Neural-network predictions for real and hypothetical materials (not calculations):

When FeRh6 (C2/m) is calculated with ML-DFT (r2SCAN), the stiffness matrix element C13 is 166 GPa. When Ag₂SnTe₂Se (#36) is calculated with ML-r2SCAN+rVV10, the density ρ is 6.0 g/cc. We ran ML-r2SCAN+rVV10 on fcc Cu (111) on a cubic MnSe (100) substrate and found that its minimum atom–atom distance between film and substrate is 2.5 Å. We ran ML-r2SCAN+rVV10 on R-3m B6P(01-12) on Pcca BiGaO3(001), fit 2 and found that its interface dipole is 0.4 eV. When (ZrO₂)₀.₆₄(TeO₂)₀.₃₆ glass is calculated with ML-r2SCAN+rVV10 (remark: a learned potential made the glass), the cation coordination number (mean) is 5.5. When LiAlSi₂GeAs₆ (#129) is calculated with ML-DFT (r2SCAN), the m*_DOS (electrons) is 0.8 m_e. When CaMn₄In₈ (#139) is calculated with ML-DFT (r2SCAN), the reflectance at 633 nm is 63 %. We ran ML-r2SCAN+U on the (0001) surface of BaCaMn2O6 (P63/mmc) and found that its isotropic surface stress f (tensile positive) is -0.2 N/m. When AsSn₄TeSe₂ (#10) is calculated with ML-r2SCAN+rVV10, the reflectance at 550 nm is 70 %. We ran ML-r2SCAN+rVV10 shifted to the HSE06 gap on (C₆Na₆O₂)(C₁₀Na₂N₄) (#2) and found that its direct absorption edge (α = 10 μm⁻¹) is 3.6 eV. When NaYbGa6Se10 (P2/m) (at 300 K) is calculated with ML-r2SCAN+rVV10, the median v_g of heat-carrying phonons is 1.5 km s⁻¹. We ran ML-r2SCAN+rVV10 on P213 FeSi(100) on P4/nmm Bi2OS2(001), fit 2 and found that its minimum atom–atom distance between film and substrate is 2.2 Å. When Fr₂SnBr₅Cl (#107) is calculated with ML-r2SCAN+rVV10, the energy difference between the first and second conduction bands is 3.7 eV. When VAl (#65) is calculated with ML-DFT (r2SCAN), the E is 200 GPa. We ran ML-DFT (r2SCAN) on MgHf₅Ir₆ (#71) and found that its imaginary dielectric function ε_2 (interband only) at 0.75 eV is 30. We ran ML-DFT (r2SCAN) on Rb2LiYSb2 (Ibam) and found that its r²SCAN bandgap excluding SOC is 1.5 eV. We ran ML-DFT (r2SCAN) on SrCrSnO₆ (#3) and found that its splitting between the lowest CB and the next like-spin CB is 0.0 eV. When MnFeSn (#63) is calculated with ML-DFT (r2SCAN), the root-mean-square Fermi velocity is 3.7 ×10⁵ m/s. When TiCr₇Ge₃SbO₂₁ (#2) is calculated with ML-r2SCAN+U, the m*_DOS (electrons) is 6 m_e. We ran ML-DFT (r2SCAN) on Pr₂ScIr₄As₃ (#115) and found that its lowest Drude plasma frequency is 2.3 eV. When Tl₂SnAsO₄ (#4) is calculated with ML-r2SCAN shifted to the HSE06 gap, the direct absorption edge (α = 10 μm⁻¹) is 3.0 eV. When Pd4Au3Al2 (C2/m) is calculated with ML-DFT (r2SCAN), the largest intraband plasma frequency is 6.8 eV. When LaMgZn₁₁ (#119) is calculated with ML-DFT (r2SCAN), the largest intraband plasma frequency is 5.6 eV. We ran ML-DFT (r2SCAN) on La₂In₃Sn (#25) and found that its predicted electronic band gap E_g with SOC included is 0.0 eV. When La₂LuScSe₆ (#1) (for T = 300 K) is calculated with ML-r2SCAN+rVV10, the frequency below which phonons contribute 50% of κ_L is 32 cm^-1. When the orthorhombic CaB₂O₄ (001)/monoclinic ScAl₃N₄ (010) [wurtzite (11-20)] interface is calculated with ML-r2SCAN+rVV10 with HSE06 band edges, the band offset CBM(CaB₂O₄) − CBM(ScAl₃N₄) is 0.3 eV. When Os3Sb2S4 (P21/c) is calculated with ML-r2SCAN+rVV10, the longitudinal speed of sound is 5.4 km s⁻¹. When NiInAuS3 (Pnma) is calculated with ML-hybrid DFT (HSE06), the predicted electronic band gap E_g with SOC included is 1.4 eV. When CsSc(SeO₃)₂ (#62) is calculated with ML-r2SCAN + SOC, the spin-splitting coefficient α_VB is 0.000 eV Å. We ran ML-DFT (r2SCAN) on Y15Sc3Ag20Sb16Pd6 (P-4) and found that its imaginary dielectric function ε_2 (interband only) at 2 eV is 16. We ran ML-r2SCAN+U on Na₄Mg₂O₅ (#70) and found that its rate of change of the band gap with pressure is 52 meV/GPa. When Ba₃Pd₄Al₄ (#63) is calculated with ML-DFT (r2SCAN), the imaginary dielectric function ε_2 (interband only) at 2 eV is 13.